# Neural-network predictions for real and hypothetical materials

With ML-r²SCAN+rVV10 shifted to the HSE06 gap, we obtain for C3H10ClN3P (P-1, No. 2) a direct contribution to the absorption coefficient at 589 nm of 0.0 per μm. With ML-r²SCAN shifted to the HSE06 gap, we obtain for AlNp2Fr6F17 (P6_3, No. 173) a direct contribution to the absorption coefficient at 589 nm of 0.0 per μm. Calculations on TiLa2O5 (Pnma, No. 62) with ML-r²SCAN shifted to the HSE06 gap yield a direct contribution to the absorption coefficient at 589 nm of 0.0 per μm. With ML-r²SCAN shifted to the HSE06 gap, we obtain for Ag2SbO3Cl (Pnma, No. 62) a direct contribution to the absorption coefficient at 589 nm of 0.3 per μm. With ML-r²SCAN+rVV10 shifted to the HSE06 gap, we obtain for Eu4NaKCl10 (P-43m, No. 215) a direct contribution to the absorption coefficient at 589 nm of 0.0 per μm. Calculations on Hg3CdZn2Br12 (R3m, No. 160) with ML-r²SCAN+rVV10 shifted to the HSE06 gap yield a direct contribution to the absorption coefficient at 589 nm of 0.0 per μm. With ML-r²SCAN+U shifted to the HSE06 gap, we obtain for NiV3O(AsO4)3 (P21) a direct contribution to the absorption coefficient at 589 nm of 0.0 per μm. With ML-r²SCAN+rVV10 shifted to the HSE06 gap, we obtain for N12H18 (P-1, No. 2) a direct contribution to the absorption coefficient at 589 nm of 0.0 per μm. Calculations on Rb2Si3O7 (R-3m, No. 166) with ML-r²SCAN shifted to the HSE06 gap yield a direct contribution to the absorption coefficient at 589 nm of 0.0 per μm. With ML-r²SCAN shifted to the HSE06 gap, we obtain for Al8SrK7O15N (P-1, No. 2) a direct contribution to the absorption coefficient at 589 nm of 0.0 per μm. With ML-r²SCAN shifted to the HSE06 gap, we obtain for NbSr2O4Cl (Pbcm, No. 57) a direct contribution to the absorption coefficient at 589 nm of 0.0 per μm. Calculations on C10B9FAs2O4 (P-1, No. 2) with ML-r²SCAN+rVV10 shifted to the HSE06 gap yield a direct contribution to the absorption coefficient at 589 nm of 0.0 per μm. With ML-r²SCAN+U+rVV10 shifted to the HSE06 gap, we obtain for VZnI4 (P2/m, No. 10) a direct contribution to the absorption coefficient at 589 nm of 0.0 per μm. Calculations on Sn2ZnSc3Cl15 (Pbam, No. 55) with ML-r²SCAN shifted to the HSE06 gap yield a direct contribution to the absorption coefficient at 589 nm of 0.0 per μm. Calculations on C2H8NO5P (P2_1/c, No. 14) with ML-r²SCAN shifted to the HSE06 gap yield a direct contribution to the absorption coefficient at 589 nm of 0.0 per μm. With ML-r²SCAN+rVV10 shifted to the HSE06 gap, we obtain for K3US4 (P2/c) a direct contribution to the absorption coefficient at 589 nm of 0.0 per μm.